# Machine-learning estimates for possibly hypothetical materials (not simulated directly)

compound, symmetry, theory, result
Ca2NiCuSb2, "P-6m2, no. 187", ML-r²SCAN+rVV10, energy of the lowest-lying plasmon 13.4 eV
Ni3IrH7, Cmcm, ML-r²SCAN, elastic modulus c33 214 GPa